# Surrogate-model predictions for materials that may not exist (not simulated directly)

With ML-r2SCAN+rVV10, we obtain for the (001) surface of Cu2CdGeTe4 (space group I-42m) a valence band maximum below the vacuum level of 4.8 eV.